Machine-learning estimates, not calculations

{"formula": "wurtzite ZnO", "sg": "P63mc", "case": "single Re atom replacing Zn directly beside a single Cu interstitial", "xc": "ML-predicted HSE06", "binding energy, neutral complex from neutral partners [eV]": -0.03}